Estimated by a model fitted to DFT

At the ML-r2SCAN+rVV10 level, Pm-3m NbRh3(110) on top of P63/mmc Mo2GaC(0001) shows an ideal work of separation of 5.32 J/m².
According to ML-r2SCAN+rVV10, Pm-3m SrMg(111) on top of Pm-3n Mo3Ge(111) has an ideal work of separation of 2.44 J/m².
At the ML-r2SCAN+rVV10 level, P21/m PbTi3O7(001) on top of P4mm PbTiO3(100) shows an ideal work of separation of 1.45 J/m².
At the ML-r2SCAN+rVV10 level, Fd-3m LaNi2(110) on top of Fm-3m Mg2Ge(110) (remark: this method failed a lab check: work of separation) shows an ideal work of separation of 2.12 J/m².
According to ML-r2SCAN+rVV10, P63/mmc Er(10-10) on top of P-3m1 CaZn2P2(0001) (remark: this method failed a lab check: work of separation) has an ideal work of separation of 2.36 J/m².
According to ML-r2SCAN+rVV10, P63/mmc Ti3Al(20-21) on top of P63/mmc Nb2AlC(0001) has an ideal work of separation of 4.8 J/m².
According to ML-r2SCAN+rVV10, P6/mmm CoSn(10-10) on Cmc21 Bi2GeO5(110) (remark: this method failed a lab check: work of separation) has an ideal work of separation of 1.43 J/m².
According to ML-r2SCAN+rVV10, P6/mmm AlB2(0001) on top of Pnma Ir2Si(001) has an ideal work of separation of 4.59 J/m².